# Output of a DFT surrogate for real and hypothetical materials

Q: What does ML-hybrid DFT (HSE06) give for Cd1 Cu2 S3 Se1 Sn1 (space group Pmn21)?
A: The estimated bandgap energy is 1.03 eV.